Machine-learning estimates, not calculations

Fm-3m Ag(111) on Pnma Ca2Si(001)
functional: ML-predicted r²SCAN+rVV10
remark: this method failed a lab check: work of separation
interface separation energy: 1.47 J/m2

film of Ta$_2$Se$_3$(10$\bar{1}$) on InBi(001)
functional: ML-predicted r²SCAN+rVV10
interface separation energy: 0.37 J/m2

film of GeS(001) on Hf$_2$N$_2$S(01$\bar{1}$1)
functional: ML-predicted r²SCAN+rVV10
interface separation energy: 0.48 J/m2

Pm-3m Pd3Sn(111) on P-3m1 PtSe2(0001)
functional: ML-predicted r²SCAN+rVV10
interface separation energy: 1.14 J/m2

film of Ni$_2$Si(001) on TiC(100)
functional: ML-predicted r²SCAN+rVV10
interface separation energy: 3.05 J/m2

film of Cs(110) on ZrRu(110)
functional: ML-predicted r²SCAN+rVV10
interface separation energy: 0.85 J/m2

film of Rh(111) on Ta$_3$AlC$_2$(0001)
functional: ML-predicted r²SCAN+rVV10
interface separation energy: 6.19 J/m2

film of NaCl(100) on CuPN$_2$(110)
functional: ML-predicted r²SCAN+rVV10
interface separation energy: 0.4 J/m2

film of Pd(100) on RbDyO$_2$(10$\bar{1}$1)
functional: ML-predicted r²SCAN+rVV10
remark: this method failed a lab check: work of separation
interface separation energy: 1.01 J/m2

C2/m Pt3Si(11-1) on Fd-3m ZrMo2(111)
functional: ML-predicted r²SCAN+rVV10
interface separation energy: 5.4 J/m2

film of Mg$_4$Ta$_2$O$_9$(0001) on rhombohedral Ga$_2$O$_3$(0001)
functional: ML-predicted r²SCAN+rVV10
interface separation energy: 2.56 J/m2

film of Cr$_2$AlC(0001) on GeF$_2$(101)
functional: ML-predicted r²SCAN+rVV10
remark: this method failed a lab check: work of separation
interface separation energy: 1.88 J/m2

Im-3m V(110) on Cmcm YSi(001)
functional: ML-predicted r²SCAN+rVV10
interface separation energy: 2.93 J/m2

film of BaZnF$_4$(010) on tetragonal BaTiO$_3$(110)
functional: ML-predicted r²SCAN+rVV10
interface separation energy: 0.99 J/m2

film of Pd$_3$S(001) on SiC$_2$N$_4$(110)
functional: ML-predicted r²SCAN+rVV10
remark: this method failed a lab check: work of separation
interface separation energy: 0.33 J/m2

film of Li$_3$N(11$\bar{2}$0) on Ge$_2$ON$_2$(110)
functional: ML-predicted r²SCAN+rVV10
interface separation energy: 2.78 J/m2

film of Ti$_2$N(110) on hexagonal CdSe(11$\bar{2}$0)
functional: ML-predicted r²SCAN+rVV10
remark: this method failed a lab check: work of separation
interface separation energy: 2.49 J/m2

film of Ni$_2$Ge(100) on BaGeF$_6$(10$\bar{1}$0)
functional: ML-predicted r²SCAN+rVV10
remark: this method failed a lab check: work of separation
interface separation energy: 0.48 J/m2

film of Co$_2$FeSi(100) on KTaO$_3$(100)
functional: ML-predicted r²SCAN+rVV10
remark: this method failed a lab check: work of separation
interface separation energy: 1.51 J/m2

Fddd TiSi2(010) on P-3m1 La2O2Se(0001)
functional: ML-predicted r²SCAN+rVV10
remark: this method failed a lab check: work of separation
interface separation energy: 1.15 J/m2

P63/mmc Ru(10-10) on Pm-3m SmRh(110)
functional: ML-predicted r²SCAN+rVV10
interface separation energy: 3.78 J/m2

film of Pd$_3$S(111) on GeSe(100)
functional: ML-predicted r²SCAN+rVV10
remark: this method failed a lab check: work of separation
interface separation energy: 1.63 J/m2

film of Sn(101) on TiTc(110)
functional: ML-predicted r²SCAN+rVV10
interface separation energy: 2.96 J/m2

film of DyH$_2$(111) on Zr$_2$Se(010)
functional: ML-predicted r²SCAN+rVV10
interface separation energy: 1.8 J/m2